Estimated by a model fitted to DFT

According to estimated HSE06, As on Sn's site next to Hf on Sn's site in rutile SnO2 has a binding energy of the pair in charge state +2 of 0.05 eV.